Learned estimates of DFT results (not calculations):

cubic Rb<sub>2</sub>Se(111)/hexagonal BaAgSb(0001) interface / ML-r2SCAN+rVV10 with HSE06 band edges / E<sub>c</sub>(Rb<sub>2</sub>Se) - E<sub>c</sub>(BaAgSb) -0.38 eV
P63/m Si3N4(0001) on Pm-3m KMgH3(110) / ML-r2SCAN+rVV10 with HSE06 band edges / E<sub>c</sub>(Si<sub>3</sub>N<sub>4</sub>) - E<sub>c</sub>(KMgH<sub>3</sub>) 2.87 eV